Estimated by a model fitted to DFT

With estimated HSE06, we obtain for B substituting for Al directly beside Ga substituting for N in wurtzite AlN (remark: shallow levels aren't counted) a transition level below conduction band (0/-1) of 1.92 eV.

With ML-predicted HSE06, we obtain for iron replacing a silicon atom next to a sodium interstitial in α-quartz SiO2 (remark: shallow levels aren't counted) a charge transition level (0/-2) below the conduction band minimum of 0.47 eV.

Calculations on a complex of beryllium in place of one yttrium atom and a C_O substitution in cubic Y2O3 [Ia-3] with surrogate HSE06 (remark: shallow levels aren't counted) yield a +5/+3 thermodynamic level below the CBM of 3.39 eV.

With ML-predicted HSE06, we obtain for substitutional Mn on the Ga sublattice beside a Fe atom occupying a Ga site in α-GaN (remark: shallow levels aren't counted) a E_C − ε(+1/0) of 2.28 eV.

Calculations on the nearest-neighbour pair of a single Zn atom replacing Ga and substitutional Sc on the Ga site in InGaZnO4 [P2/m] (an ordered alloy) with ML-estimated HSE06 (remark: shallow levels aren't counted) yield a transition level below conduction band (0/-1) of 2.34 eV.

Calculations on Mg on the Zn sublattice paired with N on the O sublattice at nearest-neighbour distance in wurtzite ZnO [P63mc] with ML-HSE06 (remark: shallow levels aren't counted) yield a +3/0 thermodynamic level below the CBM of 2.08 eV.

Calculations on the Be_i-O_i pair in β-Si3N4 with ML-predicted HSE06 (remark: shallow levels aren't counted) yield a CBM-referenced depth of ε(+2/+1) of 4.98 eV.

Calculations on Ta on the Mo sublattice paired with Nb on the Mo sublattice at nearest-neighbour distance in molybdenite (MoS2) [P63/mmc] with ML-predicted HSE06 (remark: shallow levels aren't counted) yield a transition level below conduction band (-1/-2) of 1.08 eV.

With estimated HSE06, we obtain for a nearest-neighbor pair of Ti at a Si site and an O_C substitution in 3C-SiC (remark: shallow levels aren't counted) a transition level below conduction band (+1/0) of 0.26 eV.

Calculations on Cu on Ga's site next to interstitial vanadium (V, which isn't a vacancy) in β-Ga2O3 [C2/m] with estimated HSE06 hybrid DFT (remark: shallow levels aren't counted) yield a transition level ε(3+/2+) measured down from the CBM of 3.72 eV.

Calculations on the La_Sr-Re_Ti pair in tetragonal SrTiO3 with surrogate HSE06 (remark: shallow levels aren't counted) yield a ε(+2/+1) measured down from the conduction band edge of 0.54 eV.

With ML-HSE06, we obtain for Be on the Zr sublattice adjacent to the Ge-on-Zr substitution in m-ZrO2 (remark: shallow levels aren't counted) a transition level below conduction band (-2/-4) of 1.2 eV.

With ML-HSE06, we obtain for substitutional Al on the B site with the Li interstitial as its nearest neighbour in bulk hexagonal BN (remark: shallow levels aren't counted) an energy of the +1/-1 transition below the conduction band bottom of 1.8 eV.

Calculations on a single Cl interstitial and Te at a site normally held by O side by side in corundum (Al2O3) with surrogate HSE06 (remark: shallow levels aren't counted) yield a depth of the +4/+3 level below the CBM of 7.88 eV.

Calculations on Sn on Si's site next to interstitial Mn in silicon with ML-HSE06 (remark: shallow levels aren't counted) yield a E_C − ε(+2/+1) of 0.8 eV.

Calculations on a nearest-neighbor pair of a fluorine atom at an interstitial site and gallium on the calcium site in fluorite CaF2 with surrogate HSE06 (remark: shallow levels aren't counted) yield a distance of the 0/-2 level below the conduction band of 1.76 eV.

With ML-estimated HSE06, we obtain for the first-neighbour pair formed by a single Bi atom replacing Ge and the V_Ge defect in α-Ge (remark: shallow levels aren't counted) a transition level below conduction band (-1/-2) of 0.33 eV.

With surrogate HSE06, we obtain for the nearest-neighbour pair of one S atom in place of a host O atom and the Re-on-In substitution in bixbyite In2O3 (remark: shallow levels aren't counted) a transition level below conduction band (+3/+2) of 0.85 eV.

Calculations on Y substituting for Ge adjacent to Na occupying one Ge site in rutile GeO2 with estimated HSE06 (remark: shallow levels aren't counted) yield a transition level below conduction band (-3/-4) of 1.32 eV.

With ML-HSE06, we obtain for bromine substituting for oxygen next to substitutional strontium on the titanium sublattice in anatase TiO2 (remark: shallow levels aren't counted) a transition level below conduction band (+4/+3) of 3.01 eV.

With ML-estimated HSE06, we obtain for substitutional Fe on the In site and the Ga_P substitutional defect on neighbouring sites in zinc-blende InP (remark: shallow levels aren't counted) a transition level below conduction band (0/-1) of 0.46 eV.

Calculations on the Re_Hf-V_Hf complex in monoclinic HfO2 with ML-HSE06 (remark: shallow levels aren't counted) yield a depth of the -1/-2 level below the CBM of 2.71 eV.

Calculations on the Ga monovacancy and the P-on-As substitution on neighbouring sites in zinc-blende GaAs [F-43m] with ML-HSE06 (remark: shallow levels aren't counted) yield a transition level below conduction band (0/-1) of 1.19 eV.